Estimated by a model fitted to DFT

Within estimated r2SCAN+rVV10, Pt3Ge(101) covered by TaS2(0001) is found to have a work of interfacial separation of 1.7 J m⁻². Within estimated r2SCAN+rVV10, VB(010) covered by CaAg(001) is found to have a work of interfacial separation of 2.19 J m⁻².